ML estimates for known or invented materials

Q: What does ML-DFT-r2SCAN give for Co3Ga in I4/mmm?
A: The K_0 is 181 GPa.